# Estimates from a network trained on simulations

Zr4BC3 (#221) | ML-DFT-r2SCAN | bulk modulus B_0: 211 GPa
Hf13BC4N6 (P21/m) | ML-DFT-r2SCAN | average linear thermal expansion coefficient at room temperature: 6.0 10⁻⁶/K
Y2Ir4ZnSi3 (#156), (10-10) facet | ML-DFT-r2SCAN | E_vac − E_F: 3.67 eV
a-HfO2/crystalline AlMo interface, with 4.5 interfacial O atoms per nm² | ML-DFT-r2SCAN (remark: a learned potential made the glass; this method failed a lab check) | effective gate work function φ_m,eff: 3.97 eV
La5W4O16 (#1) | ML-r²SCAN+U and PBEsol+U | ε(0): 24.8
InRuO3 (#160) | ML-r²SCAN+rVV10 | bulk modulus B_0: 206 GPa
YMnNiC2 (I-4m2), Mn and C on each other's sites, charge: 0 | ML-DFT-r2SCAN | total energy change on exchanging the positions of two nearby atoms: 3.16 eV
Cs2AgNaSe2 (#72) | ML-r²SCAN+rVV10 | hole effective mass m_h*: 1.40 m0
Si channel with an a-NbO1.52N0.65 dielectric | ML-r²SCAN with hybrid band edges (remark: a learned potential made the glass; this method failed a lab check) | electron tunneling barrier: -0.16 eV
glassy P0.47Ti0.38Ge0.15O2.235 | ML-r²SCAN+rVV10 (remark: a learned potential made the glass) | formation energy per atom: -2.62 eV per atom
CdAl4P4Se (#160) | ML-r²SCAN+rVV10 (remark: without LO-TO splitting) | ω_max(Γ): 467 cm^-1
In2SnTe (I-42d), (110) surface | an ML model of the study of adsorption in HSE06+D4 (starting from r²SCAN's structures) | adsorption energy E_ads of CO calculated using HSE06 with the D4 dispersion correction: -0.30 eV
Hg4BeTe5 (I-4), (210) surface | ML-DFT-r2SCAN | surface energy γ: 0.20 J/m²
BiCuW2O8 (#2), Cl substituting for O | ML-DFT-HSE06 (remark: further charges may be stable) | acceptor level (−1/0) above E_v: 1.87 eV
NaSbTeSe2 (#4) | ML-r²SCAN+rVV10 | heat of formation: -0.50 eV per atom
glassy Ga0.27Te0.18S0.55 | ML-DFT-HSE06 (remark: a learned potential made the glass) | predicted bandgap energy with band tails omitted: 1.76 eV
Ga4Sb3As (P-43m), As and Sb on each other's sites, charge: 0 | ML-r²SCAN+rVV10 | total energy change on exchanging the positions of two nearby atoms: -0.15 eV
Ir3Al2B2 (#139) | ML-DFT-r2SCAN (remark: without LO-TO splitting) | ω_max(Γ): 757 cm^-1
glassy Ta0.51Si0.23Al0.19Sc0.07O2.125 | an ML model of a learned potential | ρ_mass: 5.05 g/cm³
Pt4AuGa2 (#72), (1 1 2) facet | ML-DFT-r2SCAN | hydrogen adsorption energy calculated with the r²SCAN functional: -0.67 eV
orthorhombic GeAsSe (001) with a fcc Al (110) overlayer | ML-r²SCAN+rVV10 with HSE06 band edges (remark: this method failed a lab check) | electron barrier height: 0.86 eV
Zr3GeNb4O12N4 (#1) | ML-DFT-HSE06 | high-frequency relative permittivity: 5.98
amorphous Al23Se77 | ML-DFT-HSE06 (remark: a learned potential made the glass) | predicted bandgap energy with band tails omitted: 2.15 eV
Sc6LaSi2S3 (#12) | ML-DFT-r2SCAN | heat of formation: -1.42 eV per atom